Machine-learning estimates for possibly hypothetical materials (not calculations):

ML-RPBE run on Mo5HfB2 (I4/mcm), (001) surface finished: O adsorption energy (RPBE) = -2.13 eV
ML-HSE run on stannite-type Cu2CdGeTe4(101) surface, from the bulk band edges finished: valence band maximum below the vacuum level = 5.24 eV
ML-r²SCAN run on a-In24Sn9.2Al5O61.8 (remark: a learned potential made the glass) finished: zero-frequency dielectric constant = 15.0
ML-r²SCAN+rVV10 run on SnTiS4 homobilayer (remark: this method failed a lab check) finished: reversible work of separation per unit interface area = 0.279 J m⁻²
ML-HSE run on Ca2Zr3Sc3C4Se4 (P6_3/mmc, hexagonal) finished: predicted energy band gap = 0.00 eV
ML-r²SCAN+rVV10 run on Ag3RuCl6 (R3) finished: effective mass of a hole (m*h) = 3.6 m₀
ML-RPBE run on ZrPd3B (Pm-3m), (111) surface finished: S adsorption energy (RPBE) = -1.99 eV
ML-r²SCAN run on BaB5Te7F3 (Cmc2_1, orthorhombic) finished: static dielectric constant ε0 = 8.3
ML-r²SCAN run on a-Al19Si12.8Ge4.7O63.5 (remark: a learned potential made the glass) finished: zero-frequency dielectric constant = 6.36
ML-r²SCAN with HSE06 band edges run on Pd on AlN(0001) (remark: this method failed a lab check) finished: electron barrier height = 3.13 eV
ML-HSE run on Li2CuP (F-43m, cubic) finished: predicted energy band gap = 1.33 eV
ML-HSEsol run on Pm31BeN31S (Cm) (remark: 4f levels left out) finished: predicted energy band gap = 0.89 eV
ML-r²SCAN+rVV10 run on amorphous Si73Y21Al6 oxide (remark: a learned potential made the glass) finished: energy of formation from the elements = -3.16 eV/atom
ML-r²SCAN+rVV10 with HSE06 band edges run on single-layer MoTe2 in contact with Pd(100) (remark: this method failed a lab check) finished: electron barrier height = 0.86 eV
ML-r²SCAN run on a-Si35.5Sc1.5O42.9N20.2 (remark: a learned potential made the glass) finished: predicted bandgap with tail states = 3.33 eV
ML-r²SCAN+rVV10 run on single-layer WSSe (S side down) in contact with ZrSiS finished: rigid work of separation = 0.30 J m⁻²
ML-r²SCAN run on amorphous Cu46La31Ta17Zr6 oxide (remark: a learned potential made the glass) finished: zero-frequency dielectric constant = 20.2
ML-r²SCAN run on a-Ta22.1Pb11.4O66.6 (remark: a learned potential made the glass) finished: zero-frequency dielectric constant = 20.8
ML-RPBE run on Ta2O5(001) surface (Cmcm, orthorhombic) finished: S adsorption energy (RPBE) = 1.39 eV
ML-r²SCAN, quasi-harmonic to first order run on LaNb10Al2Ga12 (C222, orthorhombic) finished: mean linear thermal expansion coefficient at 300 K from r2SCAN = 9.0 10⁻⁶/K
ML-r²SCAN+rVV10 run on PbS(111)/WB2(10-12) junction (remark: this method failed a lab check) finished: work of separation (WoS) = 1.19 J m⁻²
ML-r²SCAN+rVV10 with HSE06 band edges run on single-layer MoSSe (Se side down) in contact with Td-MoTe2 (remark: this method failed a lab check) finished: electron barrier height = 1.07 eV
ML-r²SCAN run on Ir2CrGe (C222, orthorhombic) finished: compression modulus = 239 GPa
an ML model of a dielectric-dependent hybrid + SOC run on SrTi0.75Sn0.25O3/KTaO3 heterostructure grown on SrHf0.5Ti0.5O3(001) (remark: this method failed a lab check) finished: valence band discontinuity ΔEv (positive if higher in SrSn0.25Ti0.75O3) = 0.12 eV
ML-HSE06 on a learned potential's paths run on CdGaPSe (R3m, rhombohedral), diffusion of interstitial Se, path: the easiest finished: activation energy for migration = 0.55 eV
ML-r²SCAN+rVV10 run on amorphous Sb37Ge42Se21 (remark: a learned potential made the glass) finished: Young's modulus = 40.4 GPa
ML-r²SCAN run on MgZr3NiPRu (P2_1, monoclinic) finished: free-carrier plasma frequency = 2.15 eV
ML-r²SCAN+rVV10 run on amorphous In90Zn7Ag3 oxide (remark: a learned potential made the glass) finished: Young's modulus = 107 GPa
ML-r²SCAN run on Ca4TiO5 (C2/m, monoclinic), neutral Ca vacancy defect, under calcium-rich conditions finished: E_f = 1.49 eV
ML-r²SCAN run on TaFe12 (I4/mmm), (110) surface finished: surface energy γ = 2.54 J m⁻²
an ML model of the study of adsorption in HSE06+D4 (starting from r²SCAN+rVV10's structures) run on Na9Ti20N30(010) surface (C2/m, monoclinic) finished: H adsorption energy (HSE06+D4) = -1.69 eV
ML-r²SCAN+rVV10 with HSE06 band edges run on cubic GaN(110)/TaON(100) interface finished: valence band discontinuity ΔEv (positive if higher in GaN) = 0.34 eV